Crystal  Space group  Case  Theory  Result
Ba2ScAlS5  Cmc21  at 300 K  ML-r2SCAN+rVV10  k_L (no isotope scattering) 2.81 W m-1 K-1
MgSb2Te4  R-3m  (01-18) face  an ML model of the study of adsorption in HSE06+D4 (starting from r2SCAN+rVV10's structures)  adsorption energy E_ads of CO calculated using HSE06 with the D4 dispersion correction -0.33 eV